These calculated values have been blurred a little, so none is exact

We ran approximate HSE06 on P substituting for Se paired with a Se vacancy in 2H-WSe2 (remark: P_Se–v_Se(-2) has its parts in two layers) and found that its -1/-2 thermodynamic level (from VBM) is 1.06 eV.

We ran approximate HSE06 on a N_O substitution in wurtzite ZnO (space group P63mc) and found that its thermodynamic 0/-1 level above the valence band is 1.13 eV.

When Ti replacing a Si atom beside Be substituting for Si in 4H-SiC is calculated with approximate HSE06, the energy released by the reaction Be_Si(-1) + Ti_Si(0) → Be_Si–Ti_Si(-1) is 0.24 eV.

When a complex of N substituting for O and a single Zn vacancy at nearest-neighbour separation in InGaZnO4 (space group P2/m) (an ordered alloy) is calculated with approximate HSE06 (remark: the host may rearrange around N_O–v_Zn(+1); N_O–v_Zn can rearrange into a lower defect; the host may rearrange around v_Zn(+1); a lower state of v_Zn(+1) may be missing), the reaction energy gain for N_O(0) + v_Zn(+1) → N_O–v_Zn(+1) is 3.54 eV.